* GeS monolayer/Ir (100): ML-r2SCAN+rVV10 with HSE06 band edges (remark: this method failed a lab check) Schottky barrier height for electrons 0.9 eV